Estimated by a model fitted to DFT

compound; symmetry; case; method; result
InGaZnO4; P2/m; B on Ga's site next to S on O's site, an ordered alloy; surrogate HSE06 hybrid DFT; binding energy Eb (positive if bound) for neutral defects 0.66 eV
Si; -; Co–S complex (Co_i–S_Si); ML-predicted HSE06 hybrid DFT; binding energy Eb (positive if bound) for (S_Si-Co_i)[+1] from S_Si[0] + Co_i[+1] 0.9 eV
alpha-Al2O3; -; Zn–Be complex (Zn_Al–Be_Al); surrogate HSE06 hybrid DFT; binding energy Eb (positive if bound) for (Be_Al-Zn_Al)[−2] from Be_Al[−1] + Zn_Al[−1] -0.41 eV
monoclinic ZrO2; -; Si–Fe complex (Si_Zr–Fe_Zr); ML-estimated HSE06 hybrid DFT; binding energy Eb (positive if bound) for (Fe_Zr-Si_Zr)[−3] from Fe_Zr[−2] + Si_Zr[−1] 0.06 eV